Machine-learning estimates, not calculations

formula; method; remark; result
film of orthorhombic SrY₂O₄(001) on trigonal La₂O₂S(0001); surrogate r²SCAN+rVV10; -; separation work 1.18 J/m2
film of orthorhombic CaZrO₃(010) on cubic VFeSb(100); surrogate r²SCAN+rVV10; -; separation work 1.73 J/m2
film of cubic NaBr(100) on orthorhombic KNbO₃(100); surrogate r²SCAN+rVV10; -; separation work 0.32 J/m2
film of cubic Ir(111) on orthorhombic CaTi₂O₄(021); surrogate r²SCAN+rVV10; -; separation work 3.92 J/m2
I4/mcm Mo2B(211) on Pm-3m ThRh3(100); surrogate r²SCAN+rVV10; -; separation work 5.12 J/m2
film of rhombohedral PdCoO₂(011̄5) on cubic Fe₃Al(100); surrogate r²SCAN+rVV10; -; separation work 4.26 J/m2
film of monoclinic TaSb₂(001) on monoclinic Pt₆Si₅(001); surrogate r²SCAN+rVV10; -; separation work 3.13 J/m2
film of cubic Ti₂C(100) on tetragonal CaHCl(001); surrogate r²SCAN+rVV10; this method failed a lab check: work of separation; separation work 0.41 J/m2
film of tetragonal Mo₅Si₃(100) on tetragonal PbF₄(001); surrogate r²SCAN+rVV10; this method failed a lab check: work of separation; separation work 5.17 J/m2
B-terminated YB₂(0001) (aluminium diboride structure)–Bi(0001) interface; surrogate r²SCAN+rVV10; this method has passed no lab check, and failed one on pairs that react; ideal work of separation (W_sep) 1.44 J/m2
Cu(111) on SrSnO3(001) (orthorhombic perovskite structure); surrogate r²SCAN+rVV10; this method failed a lab check: a work of adhesion's change between two substrates; ideal work of separation (W_sep) 1.59 J/m2
film of tetragonal Nb₅Te₄(110) on cubic Ni₃Si(100); surrogate r²SCAN+rVV10; -; separation work 2.5 J/m2
I41/amd Sn(100) on Fm-3m RbH(110); surrogate r²SCAN+rVV10; this method failed a lab check: work of separation; separation work 0.55 J/m2
Pca21 HfO2(210) on R-3m LiCoO2(0001); surrogate r²SCAN+rVV10; -; separation work 2 J/m2
Fm-3m MgSe(100) on P-3m1 Pr2O2S(01-11); surrogate r²SCAN+rVV10; -; separation work 0.92 J/m2
Fm-3m Pt(111) on Cmcm CaPtO3(110); surrogate r²SCAN+rVV10; this method failed a lab check: work of separation; separation work 2.5 J/m2